Approximate values: calculated results with some random noise added.

Modelling the Si₀.₅Ge₀.₅/Ge(001) interface containing Cl interstitials (0.78 x 10^14 cm^-2) (remark: the alloy is an ordered stand-in) with approximate r²SCAN, one finds that the dopant energy at the interface relative to that in bulk Si₀.₅Ge₀.₅ is about 0.04 eV.
For the complex binding energy (energy cost of separating the pair) for B_Mg (q = +1) + Na_Mg (q = 0) → (B_Mg–Na_Mg) (q = +1) for a complex of boron on the magnesium site and sodium on the magnesium site (B_Mg–Na_Mg) in B1 MgO, the approximate HSE value is about 0.93 eV.
If approximate r²SCAN is used for Sn migration by the interstitial mechanism in HfSiO4 (I41/amd, zircon-type, charge 0) (remark: The lowest form's or the saddle's largest moves, in the smaller cell and then in HSE06, add up to over 0.8 Å, so HSE06's value is less sure), the resulting upper-bound estimate of the three-dimensional migration energy barrier is 1.56 eV.
With exchange and correlation described by approximate r²SCAN with HSE06 band edges, the Φ_Bp for the interface between HfNi₂Ga and CdS(0001̄) (remark: this method failed its lab check) is 1.8 eV.
In the case of a complex of arsenic on the silicon site and oxygen on the carbon site (As_Si–O_C) in 4H-SiC (No. 186), the lowest energy found at a separation of 3.61 Å relative to the nearest-neighbor pair (charge state +3) from approximate r²SCAN is about -0.8 eV.
The table lists the approximate HSE complex binding energy (energy cost of separating the pair) for p-type limit, E_F = E_v for a complex of chlorine on the selenium site and chlorine on the selenium site (Cl_Se–Cl_Se) in cubic ZnSe as -0.46 eV.
Approximate HSE puts the highest transition state energy for dopant hopping for vacancy-assisted diffusion of substitutional lithium on zinc sites in zinc blende ZnSe (No. 216, triply negative) (remark: The guest and the vacancy have formal charges of one sign, so they may repel, and be kept together only by the definition) at about 0.97 eV.
Going by approximate r²SCAN+rVV10, the W_sep for orthorhombic NiGe(101) on top of hexagonal Pt₂Si₃(0001) should be about 2.7 J/m2.
At the approximate HSE level, the charge-state transition level (+1/0) under the CBM for a complex of nitrogen on the oxygen site and zirconium on the silicon site (N_O–Zr_Si) in low quartz (SiO₂) is 6.01 eV.
Turning to cubic AgCl(100) on orthorhombic Sb₂S₃(100), the approximate r²SCAN+rVV10 with HSE06 band edges band offset CBM(AgCl) − CBM(Sb₂S₃) amounts to about 0.50 eV.
The approximate HSE data give the complex binding energy (energy cost of separating the pair) for neutral defects for a complex of magnesium on the scandium site and an oxygen vacancy (Mg_Sc–V_O) in bixbyite Sc₂O₃ as about 4.3 eV.
In the approximate r²SCAN+rVV10 with HSE06 band edges description of I4/mmm Ba4Sb2O(001) on R-3c GaF3(10-14), the band offset VBM(Ba₄Sb₂O) − VBM(GaF₃) is about 8.67 eV.
When a complex of oxygen on the carbon site and phosphorus on the carbon site (O_C–P_C) in 4H-SiC is treated with approximate HSE, the metastable charge-state transition level (+3/+2) under the CBM is about 1.8 eV.
The approximate HSE06+SOC number for the band offset CBM(CdS₀.₅₆₂₅Se₀.₄₃₇₅) − CBM(Hg₀.₀₆₂₅Cd₀.₉₃₇₅S₀.₈₇₅Te₀.₁₂₅) of the Hg₀.₀₆₂₅Cd₀.₉₃₇₅S₀.₈₇₅Te₀.₁₂₅/CdS₁₋ₓSeₓ (x = 0.4375) heterojunction, pseudomorphic on InP(110) is 0.20 eV.
Here the interfacial segregation energy (Si bulk reference) for Se incorporated on Ge or Si sites at the boundary between the Ge layer and the underlying Si(001) (0.84 x 10^14 cm^-2) is given by approximate r²SCAN as 0.09 eV.
Our approximate r²SCAN+rVV10 with HSE06 band edges estimate of the band offset VBM(Nb₂Se₉) − VBM(TiCoSb) for triclinic Nb₂Se₉(001) on cubic TiCoSb(100) is about 0.10 eV.
